Neural-network predictions for known or invented materials.

Ag4B in Pmmn
functional: ML-r²SCAN
mass per unit volume: 9.6 g cm⁻³